# Values estimated by a neural network

[ML-r²SCAN+rVV10] K2SnPuS4 [P2/m, no. 10]: hole mass = 1.16 m_e
[ML-r²SCAN] Li4Ac4NbV3N12 [C2/c, no. 15]: hole mass = 1.84 m_e
[ML-r²SCAN] Y2Si2HgPt2O12 [P-1, no. 2]: hole mass = 3.4 m_e
[ML-r²SCAN] orthorhombic dicalcium stannide: hole mass = 0.34 m_e
[ML-r²SCAN+U] KSn2MoF8 [P-1, no. 2]: hole mass = 4.0 m_e
[ML-r²SCAN+rVV10] C8H20N6S2 [Cc, no. 9]: hole mass = 10.2 m_e
[ML-r²SCAN+rVV10] Cs2LiCl5 [I4mm, no. 107]: hole mass = 3.16 m_e
[ML-r²SCAN] lithium metaperiodate [I4_1/a, no. 88]: hole mass = 7.6 m_e
[ML-r²SCAN+rVV10] K3Mg2Cl7 [I4/mmm, no. 139]: hole mass = 3.7 m_e
[ML-r²SCAN+rVV10] Ge10H18Cl3EuN2O5 [P-1, no. 2]: hole mass = 6.7 m_e
[ML-r²SCAN] CaBaS2 [P4/mmm, no. 123]: hole mass = 0.81 m_e
[ML-r²SCAN] La2Cu2O5 [Pnma]: hole mass = 3.15 m_e
[ML-r²SCAN+U+rVV10] K3CrBr6 [P2_1/c, no. 14]: hole mass = 8.9 m_e
[ML-r²SCAN+rVV10, averaged at 300 K] C13H17BrO3 [P2_1, no. 4]: mean hole mass = 10.9 mₑ
[ML-r²SCAN+rVV10] CsAt2 [Pbcn, no. 60]: hole mass = 1.06 m_e
[ML-r²SCAN+rVV10] KBeInCl4 [P21/m]: hole mass = 1.45 m_e
[ML-r²SCAN+rVV10] AgSbO2 [P2_1/m, no. 11]: hole mass = 1.30 m_e
[ML-r²SCAN] Cu2BeGeTe4 [I-4, no. 82]: hole mass = 0.38 m_e
[ML-r²SCAN+rVV10] SrP2S6 [C2/c]: hole mass = 1.52 m_e
[ML-r²SCAN+rVV10] CsBeCl3 [C2/m, no. 12]: hole mass = 5.5 m_e
[ML-r²SCAN] BaTaF7 [Pa-3, no. 205]: hole mass = 16.4 m_e
[ML-r²SCAN] KMgAlF6 [Imma]: hole mass = 9.2 m_e
[ML-HSE06 with spin-orbit coupling where it matters, averaged at 300 K, over all directions] HgBe3S4 [P-43m, no. 215]: mean hole mass in HSE06 = 0.79 mₑ
[ML-r²SCAN+rVV10] NH4CH2NO2 [Cc, no. 9]: hole mass = 8.6 m_e
[ML-r²SCAN+rVV10] C10H8Br4CdMg2 [P2_1/c, no. 14]: hole mass = 3.3 m_e
[ML-r²SCAN] CaZnGaSi5As2 [P-3m1, no. 164]: hole mass = 0.35 m_e
[ML-HSE06 with spin-orbit coupling where it matters, averaged at 300 K, over all directions] Cu2AlGaS2Se2 [C2, no. 5]: mean hole mass in HSE06 = 0.87 mₑ
[ML-r²SCAN+rVV10] Cs5KBr6 [C2/m, no. 12]: hole mass = 4.2 m_e
[ML-r²SCAN] Sr2C7O16 [Imm2, no. 44]: hole mass = 8.8 m_e
[ML-HSE06+SOC] Tl2ZnSnTe4 [I-42m, no. 121]: hole mass = 0.40 m_e
[ML-r²SCAN+U+rVV10] C5H11MnPO6 [Cc, no. 9]: hole mass = 25.7 m_e
[ML-r²SCAN+U] UV2Co5O16 [R-3m, no. 166]: hole mass = 5.3 m_e